According to ML-r2SCAN+rVV10, monoclinic BiIBr₄ [C2/c, No. 15] has an average electron effective mass of 2.01 m₀.

According to ML-HSE06 hybrid DFT, tetragonal MoLaPO [P4/nmm, No. 129] has a predicted band gap of 0.00 eV.

According to ML-r2SCAN+rVV10 with HSE06 band edges, a film of P4/nmm PrSF(001) on R3̄m KHoS₂(101̄4) (remark: 4f levels left out) has a valence band step from the substrate to the film of -0.45 eV.

At the ML-r2SCAN meta-GGA level, the (101̄7) facet of rhombohedral strontium arsenate (Sr₃(AsO₄)₂) [R3̄m, No. 166] shows a surface energy γ of 0.75 J/m^2.

According to ML-r2SCAN+rVV10, the Cu(100)–1L-WSe₂ interface has a work of separation without relaxation of 0.86 J/m^2.

According to ML-r2SCAN meta-GGA, amorphous 39.1SiO₂·18.3Sc₂O₃·24.9TiO₂·17.8ZrO₂ (remark: a learned potential made the glass) has a static relative permittivity εr of 13.9.

At the ML-r2SCAN+rVV10 level, the Fm3̄m TiN(100)/C2/c Y₂MoO₆(100) interface (remark: this method failed a lab check) shows a separation work of 1.29 J/m^2.

At the ML-r2SCAN+rVV10 with HSE06 band edges level, a film of Fm3̄m YB₁₂(100) on Fm3̄m BaS(100) (remark: this method failed a lab check) shows a Schottky barrier Φn of 0.59 eV.

At the ML-GW (G0W0@r2SCAN) level, tetragonal MgBaH₄ [P4/nmm, No. 129] shows a predicted band gap of 4.29 eV.

According to ML-r2SCAN+rVV10, the Fm3̄m CeO₂(111)/Pnma ThS₂(001) interface (remark: this method failed a lab check) has a separation work of 1.21 J/m^2.

According to ML-r2SCAN+rVV10 with HSE06 band edges, the I_Te defect in monoclinic bismuth telluride (Bi₂Te₃) [C2/m, No. 12] (remark: further charges may be stable) has a (+/0) level relative to the valence band maximum of 0.56 eV.

According to ML-RPBE, the (001) facet of tetragonal Ni₆MnV [P4/mmm, No. 123] has an adsorption energy of atomic oxygen at the GGA-RPBE level of -0.39 eV.